Rough figures, taken from calculations and perturbed at random

monoclinic O₂Zr (P2₁/c, no. 14), diffusion of O-site C via O vacancies, q = 0 by approximate DFT (r2SCAN) => migration barrier height along [0 1 0] 2.72 eV
monoclinic HfO₂ (P2₁/c, no. 14), interstitial Ti diffusion, q = +2 by approximate DFT (r2SCAN) (remark: If the spin changes on the way, to 2 unpaired electrons, the barrier in r2SCAN could be as low as 2.66 eV; If the spin changes on the way, to 2 unpaired electrons, the barrier in HSE06 could be as low as 2.61 eV) => migration barrier height along [1 0 1] 2.78 eV
h-BN (P6₃/mmc, no. 194), complex formed by Al at the B position and C at the N position (Al_{B}–C_{N}) by approximate hybrid DFT (HSE06) => (+/0) level's depth below the conduction band minimum 5.33 eV
wurtzite GaN (P6₃mc, no. 186), complex formed by Sn at the Ga position and interstitial F (Sn_{Ga}–Fᵢ) by approximate hybrid DFT (HSE06) (remark: F_i can rearrange into a lower defect) => binding energy (positive = bound) for (Sn_{Ga}–Fᵢ)[0] from Sn_{Ga}[+] + Fᵢ[−] 0.96 eV
4H-SiC (P63mc), Al on Si's site next to N on C's site by approximate hybrid DFT (HSE06) => binding energy (positive = bound) for Fermi level at the valence band maximum 1.01 eV
GeO2 (P42/mnm), W migration by the interstitial mechanism, rutile, charge +6 by approximate DFT (r2SCAN) (remark: r2SCAN's barrier changed by -0.87 eV from the smaller supercell to the larger, so it may not be converged in the cell's size; In r2SCAN a form with the displaced host atom further from the guest, or the host further rearranged, lies up to 0.9 eV below the lowest compact form) => migration barrier height along [0 0 1] 2.49 eV
wurtzite AlN (P63mc), Be on Al's site next to Zr on Al's site by approximate hybrid DFT (HSE06) => binding energy (positive = bound) for Fermi level at the valence band maximum -0.1 eV
β-Ga₂O₃, complex formed by Fe at the Ga position and Zr at the Ga position (Fe_{Ga}–Zr_{Ga}) by approximate hybrid DFT (HSE06) => binding energy (positive = bound) for neutral pair from neutral constituents 1.27 eV
wurtzite OZn (P6₃mc, no. 186), interstitial Na diffusion, q = +1 by approximate DFT (r2SCAN) => 2D migration barrier in the (0 0 1) plane 0.81 eV
ordered Hf₀.₅Zr₀.₅O₂ (Pc, no. 7), complex formed by W at the Hf position and Y at the Hf position (W_{Hf}–Y_{Hf}), ordered mixed crystal by approximate hybrid DFT (HSE06) (remark: some electrons of W_Hf–Y_Hf(-4) may be the host's own) => (2−/4−) level relative to the valence band maximum 5.27 eV
θ-Al2O3 (C2/m), Si on Al's site next to a vacancy of O by approximate hybrid DFT (HSE06) (remark: Si_Al–v_O(+3) has rearranged away from the named sites) => binding energy (positive = bound) for (Si_{Al}–V_{O})[3+] from Si_{Al}[+] + V_{O}[2+] -0.24 eV
HfSiO4 (I41/amd), Ti on Hf's site next to Y on Hf's site by approximate hybrid DFT (HSE06) => binding energy (positive = bound) for (Ti_{Hf}–Y_{Hf})[2−] from Ti_{Hf}[−] + Y_{Hf}[−] 0.01 eV